compound & space group & case & theory & result \\
\hline
CoTl2PO6 & P21/c & - & ML-r2SCAN+U & mean-field ordering temperature 22.8 K \\
Na2[B(OH)4]Br & P-1 & - & ML-DFT-r2SCAN & largest phonon DOS gap 2190 cm-1 \\
VGeSb & P4/nmm & - & ML-DFT-r2SCAN & magnitude of the spin polarization at the Fermi level 0.9 % \\
Ba$_{4}$Cr$_{3}$In$_{2}$BO$_{13}$ & P2$_{1}$2$_{1}$2$_{1}$ & at 300 K & ML-r2SCAN+U & lattice contribution to the thermal conductivity with 100 nm grains 1.94 W/mK \\